Estimates, from a fitted model

# ML-estimated volume per atom [Å³]; ML-estimated Debye θ [K]; ML-estimated bulk modulus [GPa]; ML-estimated thermal conductivity [W/(m K)]
Zn₂SnC₅Br₆O₅: 24.2, 154, 11, 1.5
Tl₂Cd(SnSe₃)₂: 29.0, 150, 23, 0.45
Y4AlN3: 16.91, 498, 120, 18
CoH₆Br₂N₂: 12.53, 258, 20, 1.6
Yb₄Si₅.₈₂Ge₀.₁₈Ru₇: 16.13, 299, 160, 8.0
Sr₂Ca₀.₉₅Ba₀.₀₅Cu₂Bi₂O₈: 14.51, 323, 67, 1.8
Sc₃FeGeBO₉: 10.78, 583, 180, 3.6
Li₅AgGe₂S₇: 19.60, 315, 40, 1.3
CsPd₂S₃: 26.0, 163, 25, 2.0
TaZnSe₂ [Cmce, No. 64]: 19.75, 222, 72, 5.5
RbMgH3: 14.40, 416, 32, 4.8
Na₆Si₂S₇: 22.4, 296, 27, 1.4
FeTe6H8NO2F3: 15.57, 193, 21, 0.9
Tl1.95K0.05Se: 30.8, 101, 18, 0.77
KBa₂Ta₃O₁₀: 14.77, 371, 100, 1.9
CuAuSe₅ [Ibam, No. 72]: 22.6, 199, 37, 1.2